All values below are estimates from a machine-learned model of what the named method would give, not calculations or measurements. Some random noise has been added.

The surrogate HSE06 hybrid DFT result for the binding energy (positive if they attract) (between neutral defects) of the Ni_i-W_Si complex in zinc-blende Si0.5Ge0.5 (ordered arrangement of the alloy atoms) is 1.5 eV.
At the surrogate HSE06 hybrid DFT level, the Eb (positive means attraction) for neutral pair from neutral constituents for the Se_Si–Hf_Si center in zincblende Si₀.₅Ge₀.₅ (F4̄3m, No. 216, long-range-ordered alloy) is about 0.55 eV.
As for the Ag_Ge-Fᵢ complex in α-germanium, the binding energy of the complex (neutral pair from neutral constituents, > 0 is attractive) with surrogate HSE06 hybrid DFT comes out at 0.8 eV.
Surrogate HSE06 hybrid DFT binding energy (positive = bound) for neutral pair from neutral constituents for As on Si's site next to Re on Ge's site in zinc-blende SiGe (F-43m, an ordered alloy): 1.48 eV.
Method: surrogate HSE06 hybrid DFT; property: interstitial detachment energy (cost of moving the added interstitial far from the cluster, all species neutral); structure: Al at an interstitial site held at the C3V cluster in Si-I; value: about 6.0 eV.
Within the surrogate HSE06 hybrid DFT approximation, the E_b (positive means attraction) for neutral defects for Mnᵢ-Scᵢ in zinc-blende SiGe (alloy with ordered site occupancy) takes the value about 0.9 eV.
Turning to the Ta_i–Mo_Ge center in diamond-cubic Ge (Fd-3m), the surrogate HSE06 hybrid DFT binding energy Eb (neutral defects, > 0 is attractive) amounts to 2.19 eV.
Within surrogate HSE06 hybrid DFT, the binding energy E$_{b}$ (neutral defects, positive = bound) for Na on Ge's site next to interstitial N in zinc-blende SiGe (F-43m, an ordered alloy) comes to 2.46 eV.
In the surrogate HSE06 hybrid DFT description of a defect pair of Ge-site Ni and Si-site Ta (Ni(Ge)–Ta(Si)) in zincblende SiGe (an ordered alloy), the binding energy Eb (neutral defects, isolated defects minus complex) is 1.9 eV.
Surrogate HSE06 hybrid DFT vacancy-dopant cluster binding energy (amount by which the neutral cluster lies below all its isolated neutral parts) for a vacancy decorated with two Mg and two Te on adjacent substitutional sites in diamond cubic Si (Fd-3m): 9.2 eV.
Surrogate HSE06 hybrid DFT complex binding energy (isolated defects minus complex) for neutral pair from neutral constituents for a Ba substitutional next to a C interstitial in germanium (Ge): 1.51 eV.
In surrogate HSE06 hybrid DFT, the Eb for neutral pair from neutral constituents (energy released on pairing) associated with the H_i–Re_Ge center in zinc-blende Si0.5Ge0.5 (an ordered alloy) is 2.3 eV.
As for Au_Si–Cu_Si in zinc-blende SiGe (alloy in an ordered configuration), the binding energy (positive if they attract) (between neutral defects) with surrogate HSE06 hybrid DFT comes out at 0.30 eV.
We consider an extra Pt atom between lattice sites attached to a vacant site bordered by two In in substitutional positions in diamond-cubic Ge (remark: all defects neutral), for which the surrogate HSE06 hybrid DFT stepwise interstitial binding energy is 3.2 eV.
The value we adopt for the surrogate HSE06 hybrid DFT attachment energy (one extra neutral interstitial joining a neutral cluster, positive if bound) of the complex formed when an extra O atom between lattice sites joins the dopant-decorated vacancy SbV in Si-I is about 2.0 eV.
Surrogate HSE06 hybrid DFT binding energy of the complex (neutral defects, isolated defects minus complex) for substitutional Na complexed with substitutional Cr (Na_Si–Cr_Si) in diamond cubic silicon: about 1.46 eV.
